Q: What does ML-r2SCAN meta-GGA give for zirconium in iridium at 500 K?
A: The free energy of solute segregation to grain boundaries is -0.79 eV.

Task: estimate the ML-r2SCAN meta-GGA result for a film of InPt on a-HfO<sub>2</sub>, with 4.5 interfacial O atoms per nm² (remark: a learned potential made the glass).
Answer: unrelaxed W<sub>ad</sub> 2.80 J m⁻²

Q: What does ML-r²SCAN+U give for triclinic Mg<sub>2</sub>Mn<sub>4</sub>Nb<sub>2</sub>Te<sub>2</sub>O<sub>19</sub> in P-1, triclinic?
A: The estimated band-gap energy is 1.32 eV.

Task: estimate the ML-r²SCAN+rVV10 result for tetragonal Be<sub>6</sub>Ge<sub>3</sub>Se<sub>4</sub>S<sub>8</sub> in I-4, tetragonal.
Answer: r2SCAN-BTE orientationally averaged lattice thermal conductivity at 300 K in the isotopically pure limit 16.4 W/m·K

Task: estimate the ML-r²SCAN+rVV10 result for the Co(0001)/MoSi-terminated Mo<sub>3</sub>Si(001) (A15 structure) interface (remark: this method failed a lab check).
Answer: work of interfacial separation per unit area 4.10 J m⁻²

Q: What does ML-PBEsol + spin-orbit coupling give for hexagonal SrGaCu in P6<sub>3</sub>/mmc, hexagonal?
A: The electrical resistivity at 300 K is 26.5 uOhm cm.

Q: What does ML-r²SCAN+rVV10 with HSE06 band edges give for a tetragonal HfO<sub>2</sub>(100)/cubic AlAs(110) stack?
A: The band offset VBM(HfO<sub>2</sub>) − VBM(AlAs) is -3.81 eV.

Task: estimate the ML-r²SCAN with HSE06 band edges result for N substituting for S in monoclinic KSnPS<sub>4</sub> in P2<sub>1</sub>/c, monoclinic (remark: further charges may be stable).
Answer: (−/0) CTL above the VBM 0.56 eV